Machine-learning estimates, not calculations

hexagonal Ti2InN(0001) grown on tetragonal FePt(101) by ML-predicted r²SCAN+rVV10 => ideal work of separation 4.96 J m⁻²